These calculated values have been blurred a little, so none is exact.

Going by approximate r²SCAN, the grain boundary segregation energy for the lowest-energy site for S in Pt at 850 K should be about -1.67 eV.
In the approximate r²SCAN description of molybdenum in gold at 900 K, the grain boundary segregation energy for the lowest-energy site is -0.09 eV.
Note on scandium in copper at 850 K: grain boundary segregation energy for the lowest-energy site with approximate r²SCAN is -0.69 eV.
This section concerns ruthenium in tungsten at 700 K, whose grain boundary segregation energy for the lowest-energy site in approximate r²SCAN is about -1.69 eV.
Our approximate r²SCAN estimate of the grain boundary segregation energy for the lowest-energy site for technetium in gold at 500 K is -0.06 eV.
System: nickel in copper at 400 K; functional: approximate r²SCAN; grain boundary segregation energy for the lowest-energy site: 0.08 eV.
In the approximate r²SCAN description of iron in copper at 450 K, the grain boundary segregation energy for the lowest-energy site is 0.00 eV.
Question: For Ga in Ni at 450 K, what is the grain boundary segregation energy for the lowest-energy site in approximate r²SCAN? Answer: about -0.5 eV.
Approximate r²SCAN puts the grain boundary segregation energy for the lowest-energy site for Na in Ru at 800 K at about -0.81 eV.
The grain boundary segregation energy for the lowest-energy site for Ni in Cu at 400 K, according to approximate r²SCAN, is about -0.11 eV.
The approximate r²SCAN functional places the grain boundary segregation energy for the lowest-energy site for hafnium in ruthenium at 550 K at -0.9 eV.
If approximate r²SCAN is used for Sn-doped hcp-Co at 700 K, the resulting grain boundary segregation energy for the lowest-energy site is -0.8 eV.
For bromine in copper at 750 K, we find the approximate r²SCAN grain boundary segregation energy for the lowest-energy site to be about -1.3 eV.
Our approximate r²SCAN estimate of the grain boundary segregation energy for the lowest-energy site for C in Ru at 400 K is about -2.08 eV.
The entry for arsenic in molybdenum at 700 K records the approximate r²SCAN grain boundary segregation energy for the lowest-energy site as about -1.90 eV.
Applied to silver in cobalt at 900 K, approximate r²SCAN gives the grain boundary segregation energy for the lowest-energy site as -1.2 eV.
Q: What is the approximate r²SCAN grain boundary segregation energy for the lowest-energy site for carbon in silver at 750 K? A: -0.33 eV.
Q: What is the approximate r²SCAN grain boundary segregation energy for the lowest-energy site for chromium in aluminum at 850 K? A: -0.13 eV.
